Surrogate-model predictions

Q: What does ML-r²SCAN+rVV10 give for a hexagonal PtSb(10-11)/cubic MgTe2(110) stack (remark: this method failed a lab check: work of separation)?
A: The work of separation is 1.15 J/m².

Q: What does ML-r²SCAN+rVV10 give for P-62m TaN(11-20) on C2/m NbSb2(20-1)?
A: The work of separation is 0.87 J/m².

Task: estimate the ML-r²SCAN+rVV10 result for Fm-3m Pd(110) on Pnma Cr3C2(100).
Answer: work of separation 4.71 J/m²

Task: estimate the ML-r²SCAN+rVV10 result for Fm-3m CaTe(100) on F-43m NbRuSb(110).
Answer: work of separation 1.02 J/m²

Task: estimate the ML-r²SCAN+rVV10 result for a C15 NdMg2(110)/hexagonal Ti3Se4(10-10) stack.
Answer: work of separation 1.72 J/m²

Task: estimate the ML-r²SCAN+rVV10 result for a cubic TiC(100)/orthorhombic PtO2(100) stack (remark: this method failed a lab check: work of separation).
Answer: work of separation 2.97 J/m²

Task: estimate the ML-r²SCAN+rVV10 result for a fcc Pd(100)/monoclinic CuAl(11-2) stack.
Answer: work of separation 4.27 J/m²

Task: estimate the ML-r²SCAN+rVV10 result for a cubic SrPd2(100)/tetragonal TaP(001) stack.
Answer: work of separation 3.18 J/m²

Q: What does ML-r²SCAN+rVV10 give for a cubic TbHg(110)/orthorhombic Sr2Sn(100) stack (remark: this method failed a lab check: work of separation)?
A: The work of separation is 1.25 J/m².

Q: What does ML-r²SCAN+rVV10 give for a tetragonal TiSb2(112)/cubic TiIr3(110) stack?
A: The work of separation is 3.71 J/m².

Task: estimate the ML-r²SCAN+rVV10 result for a tetragonal Bi2O2Te(101)/marcasite-type OsSb2(010) stack.
Answer: work of separation 0.39 J/m²

Q: What does ML-r²SCAN+rVV10 give for Pm-3m PrB6(111) on I41/amd ScVO4(100) (remark: this method failed a lab check: work of separation)?
A: The work of separation is 0.8 J/m².

Task: estimate the ML-r²SCAN+rVV10 result for a rock-salt NaI(110)/orthorhombic Cs2P3(111) stack.
Answer: work of separation 0.34 J/m²

Q: What does ML-r²SCAN+rVV10 give for an orthorhombic GeS(001)/cubic CsBr(110) stack?
A: The work of separation is 0.25 J/m².

Q: What does ML-r²SCAN+rVV10 give for a hexagonal YCu5(0001)/orthorhombic Ni3B(010) stack?
A: The work of separation is 4.41 J/m².

Q: What does ML-r²SCAN+rVV10 give for Pnma GeSe(100) on P63mc BeO(10-10)?
A: The work of separation is 0.38 J/m².

Q: What does ML-r²SCAN+rVV10 give for a L10 MnPt(110)/hexagonal Ta3AlC2(0001) stack?
A: The work of separation is 4.58 J/m².

Task: estimate the ML-r²SCAN+rVV10 result for Fm-3m Ag(110) on I4/mmm TiGa3(101).
Answer: work of separation 2.16 J/m²

Q: What does ML-r²SCAN+rVV10 give for a hexagonal Tc(10-10)/tetragonal Mo5Ge3(110) stack?
A: The work of separation is 4.41 J/m².

Q: What does ML-r²SCAN+rVV10 give for Pm-3m ScPt3(111) on Fm-3m Pd(110)?
A: The work of separation is 3.47 J/m².

Task: estimate the ML-r²SCAN+rVV10 result for a tetragonal Sn(100)/chalcopyrite MgGeP2(110) stack (remark: this method failed a lab check: work of separation).
Answer: work of separation 0.82 J/m²

Q: What does ML-r²SCAN+rVV10 give for Fm-3m Ni(100) on Pbam Ru5Si3(100)?
A: The work of separation is 4.54 J/m².

Q: What does ML-r²SCAN+rVV10 give for a cubic LaMg2(111)/hexagonal Mo2GaC(0001) stack?
A: The work of separation is 3.55 J/m².

Task: estimate the ML-r²SCAN+rVV10 result for a tetragonal TiGa3(112)/β-Ta2N(10-10) stack.
Answer: work of separation 3.68 J/m²